{"formula": "CsCaAs", "sg": "P4/nmm, No. 129", "xc": "ML-DFT-r2SCAN", "electron effective mass m* [m_e]": 0.33}
{"formula": "BaHf0.25Ti0.75O3/LaLuO3 on SrTiO3(001)", "xc": "an ML model of a dielectric-dependent hybrid with spin–orbit coupling", "remark": "this method failed a lab check", "conduction band offset of LaLuO3 with respect to BaHf0.25Ti0.75O3 [eV]": 3.56}
{"formula": "CsMgBi", "sg": "P213, No. 198", "xc": "ML-DFT-r2SCAN", "Tr(κL)/3 of the isotopically pure material at 300 K (BTE, r2SCAN functional) [W/mK]": 0.99}
{"formula": "C24H18Cl2N2PdSe2", "sg": "P-1, No. 2", "xc": "ML-r2SCAN+rVV10", "effective mass of holes [m_e]": 11.0}
{"formula": "SrLaMgSbO6", "sg": "Pc, No. 7", "case": "(010)-oriented surface", "xc": "ML-DFT-r2SCAN", "ionization energy [eV]": 6.10}
{"formula": "junction between LaGaO3 and BaHf0.75Sn0.25O3, strained to NaNbO3 (001)", "xc": "an ML model of a dielectric-dependent hybrid with spin–orbit coupling", "remark": "this method failed a lab check", "valence band offset of LaGaO3 with respect to BaHf0.75Sn0.25O3 [eV]": 0.30}
{"formula": "Mn2Hg4Se11S3", "sg": "Cc, No. 9", "xc": "ML-r2SCAN+rVV10", "Drude plasma energy ħΩ_p [eV]": 0.81}
{"formula": "single-layer TiS3 supported on VS2", "xc": "ML-r2SCAN+rVV10", "Wad (unrelaxed) [J m⁻²]": 0.31}